Approximate values: calculated results with some random noise added.

[approximate HSE06 + spin-orbit coupling] The electron barrier height shift for P for Si in plane 3 (site 1, with 4 Si as neighbours) at a contact of amorphous Ti0.33Si0.67 on Si, sample 2 is about -0.78 eV.
Method: approximate HSE06 + spin-orbit coupling; property: electron barrier height shift; structure: In for Ge in plane 5 (site 3, with 2 Ge and 2 Si as neighbours) at a contact of amorphous Ti0.50(Si,Ge)0.50 on Si0.5Ge0.5, sample 10; value: 0.83 eV.
Question: For the S_Ge defect at film site 8 of the a-Ti0.50(Si,Ge)0.50/Si0.5Ge0.5 contact (coordinated by 4 Ti and 2 Ge, wide sample 3), what is the electron barrier height shift in approximate r²SCAN (VASP, relaxed, k points: 3)? Answer: -0.03 eV.
Density functional theory with approximate HSE06 + spin-orbit coupling puts the electron barrier height shift for P substituting for Si in plane 2 (site 2, 4 Si neighbors) at the a-Co0.50Si0.50/Si interface, sample 2 at -0.5 eV.
In this work, the electron barrier height shift for B substituting for Si in plane 3 (site 4, 4 Si neighbors) at the a-Ti0.33Si0.67/Si interface, sample 4 at the approximate r²SCAN (Ansatz, unrelaxed) level is 0.68 eV.
Approximate r²SCAN (VASP, relaxed) puts the electron barrier height shift for Se for Si in plane 2 (site 1, with 2 Ge and 2 Si as neighbours) at a contact of amorphous Ti0.50(Si,Ge)0.50 on Si0.5Ge0.5, wide sample 4 at about -0.04 eV.
For reference, the approximate r²SCAN (VASP, relaxed) electron barrier height shift for As replacing Ge at site 5 of an amorphous Ti0.33(Si,Ge)0.67 film in contact with Si0.5Ge0.5 (sample 4, coordination: 3 Ti, 2 Ge, 1 Si) is about -0.17 eV.
Checked the approximate r²SCAN (VASP, relaxed) electron barrier height shift for Ga for Si in plane 3 (site 1, with 4 Si as neighbours) at a contact of amorphous Ti0.33Si0.67 on Si, sample 2 and got 0.3 eV.
If you need the electron barrier height shift for the Sn dopant occupying Si site 1 in plane 1 of an amorphous Ti0.62Si0.38 contact to Si (2 Ti and 5 Si nearest neighbors, sample 2), approximate r²SCAN (VASP, relaxed, k points: 4, spin orbit: False) gives 0.03 eV.
The approximate HSE06 + spin-orbit coupling number for the electron barrier height shift of As for Si in plane 5 (site 1, with 4 Si as neighbours) at a contact of amorphous Pt0.50Si0.50 on Si, sample 3 is about -1.48 eV.
Checked the approximate HSE06 + spin-orbit coupling electron barrier height shift for substitutional S on Si site 1 (4 Ti and 1 Si neighbors) in the film of the amorphous Ti0.50Si0.50/Si contact (sample 1) and got 0.0 eV.
Applied to substitutional Se on Si site 10 (5 Ti and 4 Si neighbors) in the film of the amorphous Ti0.50Si0.50/Si contact (sample 24), approximate r²SCAN (VASP, relaxed) gives the electron barrier height shift as 0.02 eV.
What does approximate r²SCAN (VASP, relaxed) give for the electron barrier height shift of B for Si in plane 1 (site 1, with 4 Si as neighbours) at a contact of amorphous Ni0.50Si0.50 on Si, sample 3? about 0.0 eV.
Approximate HSE06 + spin-orbit coupling | a-Ti0.50(Si,Ge)0.50/Si0.5Ge0.5 (contact sample 9, dopant: Ga on Ge, plane 5, site 3, NN: 3 Ge, 1 Si) | electron barrier height shift | about 1.0 eV
This section concerns B for Si in plane 3 (site 1, with 4 Si as neighbours) at a contact of amorphous Ti0.50Si0.50 on Si, wide sample 1, whose electron barrier height shift in approximate r²SCAN (VASP, unrelaxed, k points: 3) is 0.20 eV.
The electron barrier height shift that approximate r²SCAN (Ansatz, on VASP's structure) assigns to As substituting for Si in plane 4 (site 1, 4 Si neighbors) at the a-Mo0.33Si0.67/Si interface, sample 1 is about -0.6 eV.
Using approximate r²SCAN (VASP, relaxed, spin orbit: False), we find that the electron barrier height shift for the In dopant occupying Si site 4 in plane 2 of an amorphous Ti0.50Si0.50 contact to Si (2 Ti and 4 Si nearest neighbors, sample 3) is 0.30 eV.
